a-SiO2/(Al,Sn)Ox/a-HfO2 (Al:Sn = 75:25 in the interlayer)
functional: ML-r2SCAN meta-GGA
remark: a learned potential made the glass; this method failed a lab check; the HfO2 is largely crystalline
threshold shift: 0.09 V

a-SiO2/(Sc,Po)Ox/a-HfO2 (Sc:Po = 50:50 in the interlayer)
functional: ML-r2SCAN meta-GGA
remark: a learned potential made the glass; this method failed a lab check; the HfO2 is largely crystalline
threshold shift: -0.68 V

a-SiO2/(W,Sm)Ox/a-HfO2 (W:Sm = 75:25 in the interlayer)
functional: ML-r2SCAN meta-GGA
remark: a learned potential made the glass; this method failed a lab check; the HfO2 is largely crystalline
threshold shift: -0.26 V

amorphous SiO2/HfO2 with an oxide layer of 75% Ga and 25% Ce
functional: ML-r2SCAN meta-GGA
remark: a learned potential made the glass; this method failed a lab check; the HfO2 is largely crystalline
threshold shift: -0.11 V

amorphous SiO2/HfO2 with a dipole layer of Sc oxide (3.6×10¹⁴ cations/cm²)
functional: ML-r2SCAN meta-GGA
remark: a learned potential made the glass; this method failed a lab check; the HfO2 is largely crystalline
threshold shift: -0.12 V

a-SiO2/(Mo,Nd)Ox/a-HfO2 (Mo:Nd = 50:50 in the interlayer)
functional: ML-r2SCAN meta-GGA
remark: a learned potential made the glass; this method failed a lab check; the HfO2 is largely crystalline
threshold shift: -0.37 V

a-SiO2/(Ti,Ba)Ox/a-HfO2 (Ti:Ba = 75:25 in the interlayer)
functional: ML-r2SCAN meta-GGA
remark: a learned potential made the glass; this method failed a lab check; the HfO2 is largely crystalline
threshold shift: -0.50 V

amorphous SiO2/HfO2 interface with 10.9×10¹⁴ cations per cm² (50% Pa, 50% Lu) added as an oxide layer
functional: ML-r2SCAN meta-GGA
remark: a learned potential made the glass; this method failed a lab check; the HfO2 is largely crystalline
threshold shift: -0.09 V

amorphous SiO2/HfO2 with an oxide layer of P, at 3.6×10¹⁴ cations/cm²
functional: ML-r2SCAN meta-GGA
remark: a learned potential made the glass; this method failed a lab check; the HfO2 is largely crystalline
threshold shift: -0.48 V

a-SiO2/(Mo,B)Ox/a-HfO2 (Mo:B = 75:25 in the interlayer)
functional: ML-r2SCAN meta-GGA
remark: a learned potential made the glass; this method failed a lab check; the HfO2 is largely crystalline
threshold shift: -0.23 V

a-SiO2/(Yb,Li)Ox/a-HfO2 (Yb:Li = 75:25 in the interlayer)
functional: ML-r2SCAN meta-GGA
remark: a learned potential made the glass; this method failed a lab check; the HfO2 is largely crystalline
threshold shift: -0.50 V

a-SiO2/(Bi,Mo)Ox/a-HfO2 (Bi:Mo = 50:50 in the interlayer)
functional: ML-r2SCAN meta-GGA
remark: a learned potential made the glass; this method failed a lab check; the HfO2 is largely crystalline
threshold shift: -0.49 V

amorphous SiO2/HfO2 with an oxide layer of 75% Be and 25% Sr
functional: ML-r2SCAN meta-GGA
remark: a learned potential made the glass; this method failed a lab check; the HfO2 is largely crystalline
threshold shift: -0.31 V

a-SiO2/(Sr,B)Ox/a-HfO2 (Sr:B = 75:25 in the interlayer)
functional: ML-r2SCAN meta-GGA
remark: a learned potential made the glass; this method failed a lab check; the HfO2 is largely crystalline
threshold shift: -0.99 V

amorphous SiO2/HfO2 interface with 10.9×10¹⁴ cations per cm² (50% Be, 50% Ti) added as an oxide layer
functional: ML-r2SCAN meta-GGA
remark: a learned potential made the glass; this method failed a lab check; the HfO2 is largely crystalline
threshold shift: 0.03 V

a-SiO2/(Dy,Sr)Ox/a-HfO2 (Dy:Sr = 75:25 in the interlayer)
functional: ML-r2SCAN meta-GGA
remark: a learned potential made the glass; this method failed a lab check; the HfO2 is largely crystalline
threshold shift: -0.62 V

a-SiO2/(Ta,W)Ox/a-HfO2 (Ta:W = 75:25 in the interlayer)
functional: ML-r2SCAN meta-GGA
remark: a learned potential made the glass; this method failed a lab check; the HfO2 is largely crystalline
threshold shift: -0.23 V

amorphous SiO2/HfO2 with an oxide layer of 50% Mo and 50% V
functional: ML-r2SCAN meta-GGA
remark: a learned potential made the glass; this method failed a lab check; the HfO2 is largely crystalline
threshold shift: -0.25 V

a-SiO2/(Zr,Mo)Ox/a-HfO2 (Zr:Mo = 75:25 in the interlayer)
functional: ML-r2SCAN meta-GGA
remark: a learned potential made the glass; this method failed a lab check; the HfO2 is largely crystalline
threshold shift: -0.14 V

a-SiO2/(Ca,Zr)Ox/a-HfO2 (Ca:Zr = 50:50 in the interlayer)
functional: ML-r2SCAN meta-GGA
remark: a learned potential made the glass; this method failed a lab check; the HfO2 is largely crystalline
threshold shift: -0.49 V

amorphous SiO2/HfO2 with an oxide layer of 75% Be and 25% La
functional: ML-r2SCAN meta-GGA
remark: a learned potential made the glass; this method failed a lab check; the HfO2 is largely crystalline
threshold shift: -0.17 V

amorphous SiO2/HfO2 with an oxide layer of 75% Yb and 25% Be
functional: ML-r2SCAN meta-GGA
remark: a learned potential made the glass; this method failed a lab check; the HfO2 is largely crystalline
threshold shift: -0.23 V

a-SiO2/(Bi,Nb)Ox/a-HfO2 (Bi:Nb = 75:25 in the interlayer)
functional: ML-r2SCAN meta-GGA
remark: a learned potential made the glass; this method failed a lab check; the HfO2 is largely crystalline
threshold shift: -0.58 V

a-SiO2/(Na,B)Ox/a-HfO2 (Na:B = 75:25 in the interlayer)
functional: ML-r2SCAN meta-GGA
remark: a learned potential made the glass; this method failed a lab check; the HfO2 is largely crystalline
threshold shift: -1.37 V

a-SiO2/(Al,Tl)Ox/a-HfO2 (Al:Tl = 50:50 in the interlayer)
functional: ML-r2SCAN meta-GGA
remark: a learned potential made the glass; this method failed a lab check; the HfO2 is largely crystalline
threshold shift: -0.73 V

a-SiO2/(Tc,Eu)Ox/a-HfO2 (Tc:Eu = 75:25 in the interlayer)
functional: ML-r2SCAN meta-GGA
remark: a learned potential made the glass; this method failed a lab check; the HfO2 is largely crystalline
threshold shift: -0.28 V

amorphous SiO2/HfO2 interface with 10.9×10¹⁴ cations per cm² (50% Ga, 50% In) added as an oxide layer
functional: ML-r2SCAN meta-GGA
remark: a learned potential made the glass; this method failed a lab check; the HfO2 is largely crystalline
threshold shift: -0.04 V

amorphous SiO2/HfO2 with an oxide layer of Ac, at 3.6×10¹⁴ cations/cm²
functional: ML-r2SCAN meta-GGA
remark: a learned potential made the glass; this method failed a lab check; the HfO2 is largely crystalline
threshold shift: -0.60 V

SiO2/HfO2 (amorphous, dipole layer: Bi oxide)
functional: ML-r2SCAN meta-GGA
remark: a learned potential made the glass; this method failed a lab check; the HfO2 is largely crystalline
threshold shift: -0.72 V

amorphous SiO2/HfO2 with an oxide layer of Tm
functional: ML-r2SCAN meta-GGA
remark: a learned potential made the glass; this method failed a lab check; the HfO2 is largely crystalline
threshold shift: -0.24 V

a-SiO2/(Ga,Sn)Ox/a-HfO2 (Ga:Sn = 50:50 in the interlayer)
functional: ML-r2SCAN meta-GGA
remark: a learned potential made the glass; this method failed a lab check; the HfO2 is largely crystalline
threshold shift: 0.04 V